ML-r2SCAN gives a crystalline W$_{3}$Ta electrode on a-Al$_{2}$O$_{3}$ (remark: a learned potential made the glass) a work of separation W$_{sep}$ without relaxation of 2.79 J m-2. ML-r2SCAN predicts that a Sr$_{3}$Ti electrode on a-SiO$_{2}$ (remark: a learned potential made the glass) has a work of separation W$_{sep}$ without relaxation of 3.14 J m-2. ML-r2SCAN gives a crystalline TaRe electrode on a-HfO$_{2}$, interfacial oxygen 4.5 nm⁻² (remark: a learned potential made the glass) a work of separation W$_{sep}$ without relaxation of 3.18 J m-2. ML-r2SCAN gives a ReSi electrode on a-Al$_{2}$O$_{3}$ (remark: a learned potential made the glass) a work of separation W$_{sep}$ without relaxation of 1.31 J m-2. ML-r2SCAN gives a crystalline RhN electrode on a-HfSiO$_{4}$ (remark: a learned potential made the glass) a work of separation W$_{sep}$ without relaxation of 0.94 J m-2. ML-r2SCAN predicts that a CoCa electrode on a-SiO$_{2}$ (remark: a learned potential made the glass) has a work of separation W$_{sep}$ without relaxation of 2.18 J m-2. ML-r2SCAN predicts that a crystalline Hf$_{3}$Zr electrode on a-ZrO$_{2}$ (remark: a learned potential made the glass) has a work of separation W$_{sep}$ without relaxation of 4.56 J m-2. ML-r2SCAN gives crystalline HfZrN2 on amorphous ZrO2 (remark: a learned potential made the glass) a work of separation W$_{sep}$ without relaxation of 2.41 J m-2. ML-r2SCAN predicts that a MoBa electrode on a-Al$_{2}$O$_{3}$ (remark: a learned potential made the glass) has a work of separation W$_{sep}$ without relaxation of 2.08 J m-2. ML-r2SCAN predicts that a Sn$_{3}$Zn electrode on a-ZrO$_{2}$, interfacial oxygen 4.5 nm⁻² (remark: a learned potential made the glass) has a work of separation W$_{sep}$ without relaxation of 2.54 J m-2. ML-r2SCAN gives Lu3Zn on amorphous Al2O3 (remark: a learned potential made the glass) a work of separation W$_{sep}$ without relaxation of 3.99 J m-2. ML-r2SCAN gives TaSi on amorphous Al2O3 with 7 O/nm² between them (remark: a learned potential made the glass) a work of separation W$_{sep}$ without relaxation of 1.99 J m-2. ML-r2SCAN predicts that crystalline Nb3Ta on amorphous HfO2 with 2 O/nm² between them (remark: a learned potential made the glass) has a work of separation W$_{sep}$ without relaxation of 3.03 J m-2. ML-r2SCAN predicts that an AuOs electrode on a-SiO$_{2}$ (remark: a learned potential made the glass) has a work of separation W$_{sep}$ without relaxation of 0.06 J m-2. ML-r2SCAN gives a CoIn electrode on a-HfO$_{2}$ (remark: a learned potential made the glass) a work of separation W$_{sep}$ without relaxation of 0.45 J m-2. ML-r2SCAN predicts that a crystalline Au$_{3}$Ta electrode on a-SiO$_{2}$ (remark: a learned potential made the glass) has a work of separation W$_{sep}$ without relaxation of 0.79 J m-2.